Surrogate-model predictions

Calculations on diffusion of O-site C via O vacancies in garnet Al5Y3O12 (neutral charge state) with estimated r2SCAN yield a migration barrier of 1.83 eV.

Calculations on S migration by the vacancy mechanism in TiN in Fm-3m (rock-salt, on Ti's site, paired with a vacancy of Ti) with surrogate r2SCAN yield a migration barrier of 3.81 eV.

With ML-estimated r2SCAN, we obtain for Sr migration by the vacancy mechanism in InP in F-43m (zinc-blende, on In's site, paired with a vacancy of In, charge -4) a migration barrier of 2.09 eV.

With ML-HSE06, we obtain for a defect pair of a Fe interstitial defect and a vanadium interstitial defect in monoclinic ZrO2 in No. 14 (remark: shallow levels aren't counted) a (-/2-) level relative to the valence band maximum of 5.13 eV.

With estimated HSE06, we obtain for a defect pair of Be at the Mo position and Ti at the Mo position in molybdenite (MoS2) in No. 194 a binding energy (positive if bound) for neutral defects of 0.63 eV.

With estimated HSE06, we obtain for a defect pair of Ga at the Zr position and Ta at the Hf position in ordered Hf0.5Zr0.5O2 in No. 7 (ordered arrangement of the alloy atoms) a binding energy (positive if bound) for Ga_Zr′ + Ta_Hf× -> (Ga_Zr-Ta_Hf)′ of 0.12 eV.

With ML-predicted HSE06, we obtain for F on Si's site next to P on Ge's site in zinc-blende SiGe in F-43m (an ordered alloy) a binding energy (positive if bound) for F_Si′ + P_Ge• -> (F_Si-P_Ge)× of 1.34 eV.

With ML-predicted HSE06, we obtain for a defect pair of Mn at the Ga position and Se at the N position in wurtzite GaN (remark: shallow levels aren't counted) a (2+/+) level relative to the valence band maximum of 0.33 eV.

Calculations on a vacancy of Ti next to interstitial C in anatase TiO2 in I41/amd with ML-HSE06 yield a binding energy (positive if bound) for V_Ti′′ + C_i•••• -> (V_Ti-C_i)•• of 3.42 eV.

Calculations on a defect pair of Br at the N position and Zr at the Si position in beta-Si3N4 in No. 176 with ML-HSE06 (remark: shallow levels aren't counted) yield a (+/0) level relative to the valence band maximum of 3.18 eV.

With ML-predicted HSE06, we obtain for a defect pair of P at the O position and Sr at the Cu position in cuprite (Cu2O) a binding energy (positive if bound) for neutral defects of 2.08 eV.

With ML-HSE06, we obtain for a defect pair of F at the O position and Mo at the Hf position in ferroelectric orthorhombic HfO2 (remark: shallow levels aren't counted) a (3+/2+) level relative to the valence band maximum of 2.52 eV.

Calculations on W migration by the interstitial mechanism in CdTe in F-43m (zinc-blende, charge +2) with ML-estimated r2SCAN yield a migration barrier of 1.03 eV.

Calculations on interstitial vanadium diffusion in zinc-blende GaP (4+ charge state) with ML-estimated r2SCAN yield a migration barrier of 1.81 eV.

Calculations on Nb on W's site next to Sb on W's site in 2H-WSe2 in P63/mmc with ML-HSE06 yield a binding energy (positive if bound) for p-type limit, EF = Ev of -0.18 eV.

With ML-estimated r2SCAN, we obtain for diffusion of C-site O via C vacancies in 3C-SiC (neutral charge state) a migration barrier of 3.98 eV.